Machine-learning estimates, not calculations

1. 2H-MoS2 (P63/mmc), vacancy of Mo next to interstitial vanadium (V, which isn't a vacancy): ML-predicted HSE06 pair binding energy (positive means attraction) for neutral pair from neutral constituents 4.12 eV
2. monoclinic HfO2, La_Hf-Fe_i complex: estimated HSE06 pair binding energy (positive means attraction) for neutral pair from neutral constituents 3.42 eV